## Pt (Fm-3m), dilute Ni solute
ML-r2SCAN results
heat of solution from its element: -0.39 eV